Predictions of a model fitted to DFT for materials that may not exist (not simulated directly)

crystal	method	remark	n-type SBH [eV]
YB12/CdSe(0001) interface	ML-r²SCAN with HSE06 band edges	this method failed a lab check	-0.4